ML estimates for possibly hypothetical materials (not first-principles results)

ML-r2SCAN+rVV10 run on Rh(100) contact to monolayer GeSe finished: energy per unit area to separate the interface into unrelaxed slabs = 3.7 J/m2
ML-r2SCAN+rVV10 run on Re(10-10) contact to monolayer GaS finished: energy per unit area to separate the interface into unrelaxed slabs = 1.7 J/m2
ML-r2SCAN+rVV10 run on monolayer MoSSe (Se side down) on Sb(01-12) finished: energy per unit area to separate the interface into unrelaxed slabs = 0.4 J/m2
ML-r2SCAN+rVV10 run on HfTe2 contact to monolayer MoTe2 finished: energy per unit area to separate the interface into unrelaxed slabs = 0.3 J/m2
ML-r2SCAN+rVV10 run on monolayer GeS on Pb(110) finished: energy per unit area to separate the interface into unrelaxed slabs = 0.5 J/m2
ML-r2SCAN+rVV10 run on NiTe2 contact to monolayer WSi2N4 finished: energy per unit area to separate the interface into unrelaxed slabs = 0.3 J/m2
ML-r2SCAN+rVV10 run on Al(111) contact to monolayer phosphorene finished: energy per unit area to separate the interface into unrelaxed slabs = 0.7 J/m2
ML-r2SCAN+rVV10 run on Hf(0001) contact to monolayer WS2 finished: energy per unit area to separate the interface into unrelaxed slabs = 2.6 J/m2
ML-r2SCAN+rVV10 run on TiN(100) contact to monolayer MoSSe (S side down) finished: energy per unit area to separate the interface into unrelaxed slabs = 0.8 J/m2
ML-r2SCAN+rVV10 run on Co(10-10) contact to monolayer SnO finished: energy per unit area to separate the interface into unrelaxed slabs = 1.6 J/m2
ML-r2SCAN+rVV10 run on monolayer Bi2Se3 on Ta(111) finished: energy per unit area to separate the interface into unrelaxed slabs = 5.8 J/m2
ML-r2SCAN+rVV10 run on IrTe2 contact to monolayer h-BN finished: energy per unit area to separate the interface into unrelaxed slabs = 0.2 J/m2
ML-r2SCAN+rVV10 run on Mg(0001) contact to monolayer WS2 finished: energy per unit area to separate the interface into unrelaxed slabs = 0.5 J/m2
ML-r2SCAN+rVV10 run on Zn(0001) contact to monolayer α-In2Se3 (octahedral In down) finished: energy per unit area to separate the interface into unrelaxed slabs = 0.5 J/m2
ML-r2SCAN+rVV10 run on monolayer ZrS3 on VTe2 finished: energy per unit area to separate the interface into unrelaxed slabs = 0.3 J/m2
ML-r2SCAN+rVV10 run on Pd(111) contact to monolayer MoTe2 finished: energy per unit area to separate the interface into unrelaxed slabs = 1.6 J/m2
ML-r2SCAN+rVV10 run on monolayer Sb2Te3 on VN(100) finished: energy per unit area to separate the interface into unrelaxed slabs = 0.5 J/m2
ML-r2SCAN+rVV10 run on TiSe2 contact to monolayer BiOCl finished: energy per unit area to separate the interface into unrelaxed slabs = 0.2 J/m2
ML-r2SCAN+rVV10 run on PdBi2 contact to monolayer Bi2Se3 finished: energy per unit area to separate the interface into unrelaxed slabs = 0.4 J/m2
ML-r2SCAN+rVV10 run on Zn(10-10) contact to monolayer SnSe finished: energy per unit area to separate the interface into unrelaxed slabs = 0.6 J/m2
ML-r2SCAN+rVV10 run on monolayer GaSe on HfSiS finished: energy per unit area to separate the interface into unrelaxed slabs = 0.3 J/m2
ML-r2SCAN+rVV10 run on In(101) contact to monolayer MoSSe (S side down) finished: energy per unit area to separate the interface into unrelaxed slabs = 0.5 J/m2
ML-r2SCAN+rVV10 run on Mg(0001) contact to monolayer PdS2 finished: energy per unit area to separate the interface into unrelaxed slabs = 3.0 J/m2
ML-r2SCAN+rVV10 run on In(001) contact to monolayer MoS2 finished: energy per unit area to separate the interface into unrelaxed slabs = 0.4 J/m2
ML-r2SCAN+rVV10 run on monolayer ZrNCl on ZrC(100) finished: energy per unit area to separate the interface into unrelaxed slabs = 0.5 J/m2
ML-r2SCAN+rVV10 run on Sb(01-12) contact to monolayer GeSe finished: energy per unit area to separate the interface into unrelaxed slabs = 0.4 J/m2
ML-r2SCAN+rVV10 run on monolayer BiOI on Ag(110) finished: energy per unit area to separate the interface into unrelaxed slabs = 0.5 J/m2
ML-r2SCAN+rVV10 run on Cd(0001) contact to monolayer PtS2 finished: energy per unit area to separate the interface into unrelaxed slabs = 0.6 J/m2
ML-r2SCAN+rVV10 run on monolayer Bi2Te3 on IrO2(110) finished: energy per unit area to separate the interface into unrelaxed slabs = 1.4 J/m2
ML-r2SCAN+rVV10 run on NbC(100) contact to monolayer BiOCl finished: energy per unit area to separate the interface into unrelaxed slabs = 0.5 J/m2
ML-r2SCAN+rVV10 run on monolayer GeS on In(001) finished: energy per unit area to separate the interface into unrelaxed slabs = 0.5 J/m2
ML-r2SCAN+rVV10 run on Mg(10-10) contact to monolayer SnS finished: energy per unit area to separate the interface into unrelaxed slabs = 0.7 J/m2